# Machine-learning estimates for possibly hypothetical materials

ML-r²SCAN+rVV10 gives bilayer VGeTe3 (remark: this method failed a lab check) a reversible work of separation per unit interface area of 0.299 J/m².
ML-r²SCAN+rVV10 predicts that the MnC2N2Se2 homobilayer (remark: this method failed a lab check) has a reversible work of separation per unit interface area of 0.229 J/m².
ML-r²SCAN+rVV10 predicts that the VOBr2 homobilayer (remark: this method failed a lab check) has a reversible work of separation per unit interface area of 0.235 J/m².
ML-r²SCAN+rVV10 gives bilayer NbTe2Br2 (group 12) (remark: this method failed a lab check) a reversible work of separation per unit interface area of 0.239 J/m².